Surrogate-model predictions.

At the ML-DFT (r2SCAN) level, RbTlAgF6 in Cm, monoclinic shows a vibrational free energy at 100 K of 32 meV per atom.